Surrogate-model predictions for known or invented materials

compound, space group, case, functional, result
U16Nb7Tc21Ge24, P-3, (10-11) surface, ML-RPBE, DFT-RPBE adsorption energy E_ads of H -0.69 eV
Al1 Co6 In3(100) surface, "P21/m, #11", -, an ML model of the study of adsorption in HSE06 (starting from r2SCAN's structures), HSE06 adsorption energy of H2O -0.26 eV
Mn1 O4 Sc2(001) surface, "I4/mmm, #139", -, ML-RPBE, E_ads of CO (RPBE) -0.24 eV
Ge1 Na3 Ti5(10-10) surface, "P63/mcm, #193", -, an ML model of the study of adsorption in HSE06+D4 (starting from r2SCAN's structures), HSE06-D4 Ead of H -1.04 eV
Al1 C2 Ga1 Nb4(10-10) surface, "P-6m2, #187", -, ML-RPBE, DFT-RPBE adsorption energy E_ads of N -1.38 eV
Pd3Bi2O2, C2/m, (001) surface, an ML model of the study of adsorption in HSE06 (starting from r2SCAN's structures), HSE06 adsorption energy of O 2.20 eV
Ga1 Hg1 S1 Sb1(11-20) surface, "R3m, #160", -, an ML model of the study of adsorption in HSE06 (starting from r2SCAN+rVV10's structures), HSE06 adsorption energy of S 0.11 eV
YNi3, Pm-3m, (111) surface, an ML model of the study of adsorption in HSE06+D4 (starting from r2SCAN's structures), HSE06-D4 Ead of H -1.12 eV